Surrogate-model predictions

At the ML-estimated DFT-HSE06 level, the barium–fluorine complex (Ba_Si–F_i) in 4H-SiC (P63mc) shows an E_b (p-type limit, E_F = E_v, energy cost of separating the pair) of 1.28 eV.

At the surrogate DFT-HSE06 level, the molybdenum–tungsten complex (MoHf–WHf) in ferroelectric orthorhombic HfO2 shows an E_b (Mo_Hf²⁻ + W_Hf³⁻ -> (Mo_Hf–W_Hf)⁵⁻, energy cost of separating the pair) of -0.09 eV.